Approximate values: calculated results with some random noise added.

In approximate DFT-r2SCAN, the migration barrier for 3D diffusion associated with migration of the hafnium interstitial in LaAlO3 (R-3c, rhombohedral, 2+ charge state, unpaired electrons: 2) (remark: In HSE06 the form with 0 unpaired electrons is 0.05 eV lower, and its own barrier is 2.66 eV) is about 2.31 eV.
In the case of WS2 on ZrS2, the ΔE_c (top layer relative to the bottom layer) from approximate r2SCAN+rVV10 with HSE06 band edges is about 0.90 eV.
For the junction between GaN and In0.125Al0.25Ga0.625N, strained to GaN (0001), the approximate HSE06 + SOC ΔE_c (second layer relative to the first layer) is -0.04 eV.
Here the site energy when replacing indium in the second atomic layer of In0.25Ga0.75N, with the main interface site taken as zero for the Mg-on-Ga or Mg-on-In substitutional defect at the interface of In0.25Ga0.75N on (0001) GaN (sheet concentration of 2.85×10¹⁴ atoms/cm²) is given by approximate DFT-HSE06 as 0.0 eV.
If you need the most negative segregation energy for I solute in Ta at 650 K, approximate DFT-r2SCAN gives about -1.18 eV.
